Estimated by a model fitted to DFT

crystal & theory & remark & work of separation [J/m²] \\
\hline
NiMnSb(110) [F-43m] on top of NdOCl(001) [P4/nmm] & ML-predicted r²SCAN+rVV10 & this method failed a lab check: work of separation & 0.48 \\
CuAu(110) [P4/mmm] on top of Ta₂Te₃(20-1) [C2/m] & ML-predicted r²SCAN+rVV10 & - & 1 \\
Imma BaAg2(011) on P-3m1 MgCl2(0001) & ML-predicted r²SCAN+rVV10 & this method failed a lab check: work of separation & 0.37 \\
P21/m MoTe2(001) on I4/mcm Ta5Si3(101) & ML-predicted r²SCAN+rVV10 & - & 1.63 \\
LiPd(10-11) [P-6m2] on top of Co₂MnSi(110) [Fm-3m] & ML-predicted r²SCAN+rVV10 & - & 2.91 \\
Fd-3m Ge(111) on Cmcm BaZnOS(110) & ML-predicted r²SCAN+rVV10 & - & 1.46 \\
Co₂MnGe(110) [Fm-3m] on top of AgAlO₂(10-10) [P6₃/mmc] & ML-predicted r²SCAN+rVV10 & this method failed a lab check: work of separation & 1.49 \\
Rh(100) [Fm-3m] on top of ZrSi₂(021) [Cmcm] & ML-predicted r²SCAN+rVV10 & - & 4.99 \\
Ta₄N₅(001) [I4/m] on top of NiS(10-11) [R3m] & ML-predicted r²SCAN+rVV10 & - & 1.64 \\
Ti₃Ge(110) [I-4] on top of PtCoO₂(0001) [R-3m] & ML-predicted r²SCAN+rVV10 & - & 6.41 \\
W₂C(010) [Pbcn] on top of YPd₃(111) [Pm-3m] & ML-predicted r²SCAN+rVV10 & - & 3.89 \\
Fm-3m VH2(111) on Cmcm CaPtO3(110) & ML-predicted r²SCAN+rVV10 & this method failed a lab check: work of separation & 3.22 \\